Values estimated by a neural network for materials that may not exist (not calculations):

1. NiAl(110)/Ti5Te4(100) stack: ML-r2SCAN+rVV10 work function of NiAl minus that of Ti5Te4 1.09 eV